Calculated results with some random noise added

At the approximate HSE06 level, Ga substituting for Ge with one P atom in place of a host Ge atom as its nearest neighbour in diamond-cubic Ge in Fd-3m shows a E_B (neutral) of 1.19 eV.